Surrogate-model predictions

When the V_Hf-Mn_i complex in monoclinic HfO2 in P21/c is calculated with surrogate HSE06, the complex binding energy, v_Hf(-1) + Mn_i(+2) → v_Hf–Mn_i(+1) is 5.28 eV. We ran estimated HSE06 on a complex of the Mo_B substitutional defect and the V_N defect at nearest-neighbour separation in bulk hexagonal BN (remark: shallow levels aren't counted) and found that its ε(-1/-2) referenced to the valence band edge is 5.32 eV. We ran ML-predicted HSE06 on the Ge-on-Zn substitution in the first coordination shell of Ga occupying one Zn site in wurtzite ZnO in P63mc (remark: shallow levels aren't counted) and found that its ε(+2/+1) − E_V is 2.01 eV. We ran estimated r2SCAN on substitutional Sc on the Si sublattice diffusing with a Si vacancy in the -1 charge state in 4H-SiC and found that its diffusion barrier is 4.02 eV. When interstitial S in charge state 0 in zinc-blende ZnTe is calculated with ML-predicted HSE06, the migration barrier is 0.67 eV. We ran ML-estimated HSE06 on a complex of substitutional cadmium on the silicon sublattice and germanium substituting for hafnium in hafnon (HfSiO4) and found that its binding energy of the pair in charge state -2 is 0.66 eV. We ran surrogate HSE06 on substitutional Au on the Si sublattice paired with Be substituting for Si in diamond cubic Si in Fd-3m (remark: shallow levels aren't counted) and found that its ε(-1/-2) referenced to the valence band edge is 0.97 eV. When the V_Ga defect and In on the Ga sublattice side by side in wurtzite GaN in P63mc is calculated with ML-HSE06, the binding energy of the complex formed via In_Ga(0) + v_Ga(-2) → In_Ga–v_Ga(-2) is 0.12 eV. When vacancy-mediated Cl_O (V_O partner) [-1] in La2O3 in P-3m1 (hexagonal) is calculated with estimated r2SCAN, the migration enthalpy is 2.7 eV. We ran ML-r2SCAN on the +3 state of mobile interstitial Lu in ZrO2 (monoclinic) and found that its migration barrier is 2.11 eV. When the As_Ga-Ca_Ga complex in ZB GaAs is calculated with ML-HSE06, the binding energy, neutral complex from neutral partners is 1.25 eV. When Lu(i), q = +3 in InGaZnO4 in P2/m (ordered crystalline) is calculated with ML-estimated r2SCAN, the kinetic barrier to long-range diffusion is 1.53 eV. When the first-neighbour pair formed by As occupying one O site and the Li interstitial in bixbyite Sc2O3 is calculated with ML-estimated HSE06 (remark: shallow levels aren't counted), the ε(+2/0) above the valence band maximum is 2.37 eV. When a complex of a Be_Al substitution and substitutional Si on the N sublattice in wurtzite AlN is calculated with ML-predicted HSE06 (remark: shallow levels aren't counted), the position of the +6/+4 level above the VBM is 0.12 eV. When a nearest-neighbor pair of a Ni interstitial and interstitial Co in alpha-Al2O3 is calculated with estimated HSE06 (remark: shallow levels aren't counted), the ε(+5/+4) − E_V is 0.34 eV. When an interstitial vanadium atom complexed with Ag substituting for In in indium(III) phosphide (InP) is calculated with ML-predicted HSE06, the Eb for Ag_In^{-2} + vanadium_i^{+2} ⇌ (Ag_In-vanadium_i)^{0} (> 0 is attractive) is 1.72 eV.